Surrogate-model predictions

Task: estimate the ML-predicted r²SCAN+rVV10 result for Pm-3m ThRh3(100) on Fm-3m SrCl2(110) (remark: this method failed a lab check: work of separation).
Answer: work of separation 0.9 J/m²

Q: What does ML-predicted r²SCAN+rVV10 give for an Im$\bar{3}$m V(111)/P6/mmm TiB$_2$(10$\bar{1}$1) stack?
A: The work of separation is 4.55 J/m².

Task: estimate the ML-predicted r²SCAN+rVV10 result for a P4$_2$/mnm TaO$_2$(101)/Cmcm CrB(021) stack.
Answer: work of separation 4.07 J/m²

Q: What does ML-predicted r²SCAN+rVV10 give for a P4/mmm TiAl(101)/Pm$\bar{3}$m NbIr$_3$(111) stack?
A: The work of separation is 5.46 J/m².